Rough figures, taken from calculations and perturbed at random.

This section concerns a complex of Li incorporated on the Ga sublattice and Mg incorporated on the Ga sublattice in alpha-GaN, whose binding energy Eb ((Li_{Ga}–Mg_{Ga})^{2-} from Li_{Ga}^{-} + Mg_{Ga}^{-}, energy cost of separating the pair) in approximate HSE06 is about 0.3 eV.
The approximate HSE06 data give the migration barrier for 3D diffusion for the S–vacancy pair moving on the O sublattice in bixbyite Y2O3 (doubly positive) as about 2.9 eV.
With exchange and correlation described by approximate r2SCAN+rVV10 with HSE06 band edges, the barrier height ΦBn for the Ag(001)/TeO2(101) interface is 1.39 eV.
For Ge interstitial migration in bulk 2H-WSe2 (net charge 0, unpaired electrons: 2) (remark: r2SCAN's barrier changed by -0.14 eV from the smaller supercell to the larger, so it may not be converged in the cell's size; If the spin changes on the way, to 0 unpaired electrons, the barrier in r2SCAN could be as low as 0.63 eV; If the spin changes on the way, to 0 unpaired electrons, the barrier in HSE06 could be as low as 0.56 eV), approximate r2SCAN gives the activation barrier for 3D migration (upper bound) as 2.3 eV.
Checked the approximate PBE0 binding energy Eb ((N_{O}–Zr_{Sc})^{+} from N_{O}^{0} + Zr_{Sc}^{+}, energy cost of separating the pair) for N on O's site next to Zr on Sc's site in cubic Sc2O3 (Ia-3) and got 0.19 eV.
We report the approximate r2SCAN (VASP, relaxed) segregation energy E_seg from the bulk for S for Ge in plane 1 (site 4, with 1 Ti, 1 Ge and 2 Si as neighbours) at a contact of amorphous Ti0.50(Si,Ge)0.50 on Si0.5Ge0.5, sample 15 as -2.27 eV.
The predicted migration barrier for 3D diffusion for F migration by the vacancy mechanism in GeO2 (P42/mnm, rutile, on O's site, paired with a vacancy of O, charge +1), using approximate HSE06, is 3.92 eV.
The approximate HSE06 functional places the binding energy Eb (neutral defects, energy cost of separating the pair) for a complex of Ge incorporated on the Si sublattice and O incorporated on the N sublattice in beta-Si3N4 (remark: the host may rearrange around O_N(0)) at about 1.24 eV.
In the approximate HSE06 description of Al interstitial migration in fluorite-type CaF2 (triply positive) (remark: 2 of the search's elastic bands or relaxations gave no result, which could hide a lower path), the migration barrier for 3D diffusion is about 1.71 eV.
The maximum saddle-point energy of jumps in which the solute moves for Mg migration by the vacancy mechanism in W (Im-3m, bcc, on W's site, paired with a vacancy of W), according to approximate r2SCAN, is 0.66 eV.
Property: partition energy ΔE_part (in Ge relative to in Si); system: the Ge/Si(110) heterojunction with Bi on an interfacial Ge or Si site (1.59 × 10¹⁴ atoms per square centimeter); approximate HSE06 value: -0.1 eV.
The value we adopt for the approximate HSE06 migration barrier for 3D diffusion of Fe migration by the interstitial mechanism in LaAlO3 (R-3c, rhombohedral, charge 0) (remark: At the highest saddle the closed shell isn't the lowest electronic state; If the spin changes on the way, to 2 unpaired electrons, the barrier in r2SCAN could be as low as 1.96 eV; If the spin changes on the way, to 2 unpaired electrons, the barrier in HSE06 could be as low as 1.80 eV) is about 2.48 eV.
In the case of Cr interstitial migration in zinc-blende BN (doubly positive, unpaired electrons: 2), the migration barrier for 3D diffusion from approximate HSE06 is 2.49 eV.
This section concerns a complex of Al incorporated on the Hf sublattice and Ti incorporated on the Hf sublattice in monoclinic HfO2 (P21/c), whose binding energy Eb (neutral defects, energy cost of separating the pair) in approximate HSE06 is 0.30 eV.
If you need the ΔE relative to the closest pair (lowest found, q = -2, d = 5.36 Å) for a complex of Ca incorporated on the La sublattice and Sr incorporated on the La sublattice in rhombohedral perovskite AlLaO3, approximate r2SCAN gives about 0.09 eV.
Based on approximate r2SCAN+rVV10 with HSE06 band edges, the conduction band offset (ZrO2 relative to GaN) for the cubic ZrO2(111)/cubic GaN(110) interface is estimated at 0.99 eV.
Going by approximate r2SCAN, the migration barrier for 3D diffusion for Ta interstitial migration in zinc-blende BN (doubly positive, unpaired electrons: 1) should be 2.4 eV.
Modelling As for Ge in the film (site 5, with 3 Ti and 2 Si as neighbours) at a contact of amorphous Ti0.33(Si,Ge)0.67 on Si0.5Ge0.5, sample 3 with approximate r2SCAN (Ansatz, on VASP's structure), one finds that the segregation energy E_seg from the bulk is about -1.20 eV.
